Estimated by a model fitted to DFT

ML-estimated HSE06 run on c-boron nitride, (As_N–In_B) defect complex finished: binding energy of the complex (positive if bound) for As_N⁺² + In_B⁺¹ -> (As_N–In_B)⁺³ = 0.41 eV
ML-HSE06 run on wurtzite GaN (space group P63mc), F on N's site next to interstitial N finished: binding energy of the complex (positive if bound) for F_N⁰ + Nᵢ⁻¹ -> (F_N–Nᵢ)⁻¹ = 2.24 eV
surrogate r2SCAN run on GaSb (space group F-43m), Ar migration by the interstitial mechanism, zinc-blende, charge 0 finished: migration barrier = 0.97 eV
ML-HSE06 run on 2H-WS2 (space group P63/mmc), C on S's site next to Sc on W's site (remark: shallow levels aren't counted) finished: (-2/-1) CTL above the VBM = 0.87 eV
ML-predicted HSE06 run on alpha-Al2O3 (space group R-3c), Cl on O's site next to Se on O's site (remark: shallow levels aren't counted) finished: (+1/+2) CTL above the VBM = 1.61 eV
ML-r2SCAN run on silicon, W interstitial migration, net charge 0 finished: migration barrier = 1.91 eV
ML-predicted HSE06 run on anatase (titanium dioxide), (Sn_Ti–Y_Ti) defect complex finished: binding energy of the complex (positive if bound) for Sn_Ti⁰ + Y_Ti⁺¹ -> (Sn_Ti–Y_Ti)⁺¹ = 0.04 eV
estimated HSE06 run on rhombohedral lanthanum aluminate (space group R3̄c), (In_Al–Zr_Al) defect complex (remark: shallow levels aren't counted) finished: (+1/+2) CTL above the VBM = 0.08 eV
ML-predicted HSE06 run on magnesium oxide, (Ba_Mg–Y_Mg) defect complex (remark: shallow levels aren't counted) finished: (-1/0) CTL below the CBM = 0.15 eV
estimated HSE06 run on β-gallium oxide, (S_O–Nᵢ) defect complex finished: binding energy of the complex (positive if bound) for Fermi level at the host's own trapped hole's level = -1.26 eV
ML-predicted HSE06 run on monoclinic hafnium oxide (space group P2₁/c), (B_Hf–Hᵢ) defect complex finished: binding energy of the complex (positive if bound) for E_F at midgap = 1.39 eV
estimated HSE06 run on monoclinic zirconia, (Ba_Zr–Si_Zr) defect complex finished: binding energy of the complex (positive if bound) for Ba_Zr⁰ + Si_Zr⁰ -> (Ba_Zr–Si_Zr)⁰ = 1.8 eV
ML-predicted r2SCAN run on cubic scandium oxide (space group Ia3̄), Pt interstitial migration, bixbyite, doubly positive finished: migration barrier = 1.79 eV
ML-HSE06 run on aluminum nitride, (Hf_Al–La_Al) defect complex finished: binding energy of the complex (positive if bound) for Hf_Al⁺¹ + La_Al⁰ -> (Hf_Al–La_Al)⁺¹ = 0.13 eV
ML-predicted HSE06 run on sinoite (disilicon dinitride oxide), (C_N–Cuᵢ) defect complex finished: binding energy of the complex (positive if bound) for C_N⁰ + Cuᵢ⁺¹ -> (C_N–Cuᵢ)⁺¹ = 0.79 eV
surrogate HSE06 run on antiferrodistortive strontium titanate, (Be_Sr–V_Ti) defect complex (remark: shallow levels aren't counted) finished: (-4/0) CTL below the CBM = 2.16 eV